Machine-learning estimates for possibly hypothetical materials:

Ba7In2Se6ICl7 (C2/m, No. 12)
functional: ML-DFT (r2SCAN)
B/G: 2.12